Approximate values: calculated results with some random noise added.

Note that the approximate r²SCAN+rVV10 with HSE06 band edges Ev(Mo0.25W0.75Se2) - Ev(GaS) for the 2D heterostructure GaS/Mo0.25W0.75Se2 (remark: this method failed a lab check: barrier for holes) is 0.84 eV.
For calcium in copper at 550 K, the free energy change per solute atom on segregation from the bulk to grain boundaries at the approximate DFT (r2SCAN) level of theory is -1.49 eV.
Going by approximate DFT (r2SCAN), the unrelaxed W_sep for the interface between Ni3Al and amorphous HfO2 (remark: a learned potential made the glass) should be 1.5 J m-2.
In the approximate DFT (r2SCAN) description of Ge_Al, Ge_Ga or Ge_In at the In0.5Al0.5As/In0.5Ga0.5As(001) interface (0.72×10¹⁴ per cm²), the interface segregation energy with respect to a bulk-like site in In0.5Al0.5As is about -0.2 eV.
The approximate DFT (r2SCAN) value of the interface segregation energy with respect to a bulk-like site in In0.5Ga0.5As for Mg_Al, Mg_Ga or Mg_In at the In0.5Al0.5As/In0.5Ga0.5As(001) interface (0.72×10¹⁴ per cm²) is 0.0 eV.
In approximate DFT (r2SCAN), the interface segregation energy with respect to a bulk-like site in Si0.5Ge0.5 associated with C in place of Ge or Si at the interface of Si0.5Ge0.5 on Si(111) (1.95×10¹⁴ per cm²) (remark: the alloy is an ordered stand-in) is about -0.10 eV.
With exchange and correlation described by approximate hybrid DFT (HSE06), the E_bind for neutral pair from neutral constituents (energy released on pairing) for the N_O–Hf_In pair in bixbyite diindium trioxide (Ia-3, cubic) is about 1.20 eV.
The table lists the approximate r²SCAN+rVV10 with HSE06 band edges Ev(Bi2OS2) - Ev(Cu2ZnSiTe4) for the Bi2OS2(001) [P4/nmm]/Cu2ZnSiTe4(001) [I-42m] heterojunction as -1.2 eV.
[approximate hybrid DFT (HSE06)] The E_bind for neutral pair from neutral constituents (energy released on pairing) for the H_i–Si_In pair in ZB indium monophosphide is about 0.71 eV.
Approximate hybrid DFT (HSE06) E_bind for neutral pair from neutral constituents (energy released on pairing) for the H_i–Ti_Hf pair in m-hafnium(IV) oxide: 1.9 eV.
The short answer is that the approximate hybrid DFT (HSE06) metastable (0/1+) thermodynamic transition level above the valence band edge for the N_O–Al_Hf pair in o-hafnium(IV) oxide (Pca2_1, orthorhombic) is about 2.28 eV.
If approximate r²SCAN+rVV10 with HSE06 band edges is used for C2/c SrSiO3(11-1) on F-43m ZnTe(110), the resulting Ev(SrSiO3) - Ev(ZnTe) is -3.77 eV.
Note that the approximate r²SCAN+rVV10 interfacial cleavage energy for Ir(001) deposited on orthorhombic perovskite-structured LaInO3(010) (remark: this method failed a lab check: a work of adhesion's change between two substrates) is about 2.2 J m-2.
For the NaCl(100) [Fm-3m]/PbTiO3(100) [Pm-3m] heterojunction, approximate r²SCAN+rVV10 with HSE06 band edges gives the Ev(NaCl) - Ev(PbTiO3) as about -1.25 eV.
Here the energy difference ΔE for Ge-site substitution in the first Si0.75Ge0.25 atomic layer, measured from the main interface site for substitutional As on Ge or Si sites at the Si0.75Ge0.25/Si(110) interface (1.19×10¹⁴ per cm²) (remark: the alloy is an ordered stand-in) is given by approximate hybrid DFT (HSE06) as 0.03 eV.
Note that the approximate r²SCAN+rVV10 with HSE06 band edges Ev(Sb2Te3) - Ev(PtTeSe) for PtTeSe on Sb2Te3 (remark: this method failed a lab check: barrier for holes) is 0.3 eV.
